Estimates from a network trained on simulations (not first-principles results):

With ML-DFT-r2SCAN, we obtain for Ni2Si on a BeTe(110) substrate an interfacial energy of 1.7 J/m2.
Calculations on TiSb2 on a Si(100) substrate, with Bi segregation with ML-DFT-r2SCAN yield an interfacial energy of 1.1 J/m2.
With ML-DFT-r2SCAN, we obtain for FeZn13 on an AlGaAs2(110) substrate an interfacial energy of 0.9 J/m2.
With ML-DFT-r2SCAN, we obtain for Nb3Au2 on InAlP2(001) an interfacial energy of 0.1 J/m2.
With ML-DFT-r2SCAN, we obtain for Al on a CdTe(110) substrate an interfacial energy of 0.8 J/m2.
Calculations on ZrIr2 on a Si(111) substrate, with La segregation with ML-DFT-r2SCAN yield an interfacial energy of -0.4 J/m2.
With ML-DFT-r2SCAN, we obtain for TiNi2Ga on a F-terminated diamond(111) substrate an interfacial energy of -4.0 J/m2.
With ML-DFT-r2SCAN, we obtain for VGe2 on a GaP(110) substrate an interfacial energy of 1.1 J/m2.